{"formula": "CaUO4", "sg": "Pbcm", "xc": "ML-r²SCAN", "θD (from mean phonon frequency) [K]": 598}
{"formula": "YGa2N3", "sg": "Cmc2_1, #36", "xc": "ML-r²SCAN", "θD (from mean phonon frequency) [K]": 710}
{"formula": "La3GdAg4Se2S6", "sg": "Cm, #8", "xc": "ML-r²SCAN", "θD (from mean phonon frequency) [K]": 269}
{"formula": "AgCoRuF6", "sg": "P312", "xc": "ML-r2SCAN+U", "θD (from mean phonon frequency) [K]": 499}
{"formula": "CaBa14CoO16", "sg": "P4/mmm, #123", "xc": "ML-r2SCAN+U", "θD (from mean phonon frequency) [K]": 348}
{"formula": "ZrZnN4O13", "sg": "I-42m, #121", "xc": "ML-r²SCAN", "θD (from mean phonon frequency) [K]": 1075}
{"formula": "BaO3", "sg": "P2_12_12, #18", "xc": "ML-r2SCAN+rVV10", "θD (from mean phonon frequency) [K]": 574}
{"formula": "Ti2GeSi", "sg": "P21/m", "xc": "ML-r²SCAN", "θD (from mean phonon frequency) [K]": 486}
{"formula": "CuCrAsO6", "sg": "C2/m, #12", "xc": "ML-r2SCAN+U", "θD (from mean phonon frequency) [K]": 789}
{"formula": "InS2BrO8", "sg": "C2/m, #12", "xc": "ML-r²SCAN", "θD (from mean phonon frequency) [K]": 912}
{"formula": "Cu2(SbO4)Cl", "sg": "P2_1/m, #11", "xc": "ML-r2SCAN+U", "θD (from mean phonon frequency) [K]": 628}
{"formula": "In2NbO5", "sg": "P2/c, #13", "xc": "ML-r²SCAN", "θD (from mean phonon frequency) [K]": 630}
{"formula": "Ba2GeTiO6", "sg": "P63/m", "xc": "ML-r²SCAN", "θD (from mean phonon frequency) [K]": 628}
{"formula": "AuMgCd2Se4", "sg": "I-42m, #121", "xc": "ML-r2SCAN+rVV10", "θD (from mean phonon frequency) [K]": 253}
{"formula": "BeAcAlO4", "sg": "P41", "xc": "ML-r2SCAN+U", "θD (from mean phonon frequency) [K]": 826}
{"formula": "Li12MgSc3F23", "sg": "F-43m, #216", "xc": "ML-r2SCAN+U", "θD (from mean phonon frequency) [K]": 608}
{"formula": "Ba5As2O2", "sg": "C2", "xc": "ML-r2SCAN+rVV10", "θD (from mean phonon frequency) [K]": 244}
{"formula": "Ag2MgGeTe4", "sg": "Pmn2_1, #31", "xc": "ML-r²SCAN", "θD (from mean phonon frequency) [K]": 229}
{"formula": "Na2CoRhO4", "sg": "R-3m", "xc": "ML-r²SCAN", "θD (from mean phonon frequency) [K]": 725}
{"formula": "Cu2MnO4", "sg": "C2/c", "xc": "ML-r2SCAN+U", "θD (from mean phonon frequency) [K]": 703}
{"formula": "Ag2ZnTiS4", "sg": "I-42m, #121", "xc": "ML-r²SCAN", "θD (from mean phonon frequency) [K]": 366}
{"formula": "La2Al", "sg": "P6_3/mmc, #194", "xc": "ML-r²SCAN", "θD (from mean phonon frequency) [K]": 203}
{"formula": "Ba2CoMnO6", "sg": "C2/m", "xc": "ML-r2SCAN+U", "θD (from mean phonon frequency) [K]": 605}
{"formula": "Sm2Ti2O7", "sg": "C2/m", "xc": "ML-r²SCAN", "θD (from mean phonon frequency) [K]": 675}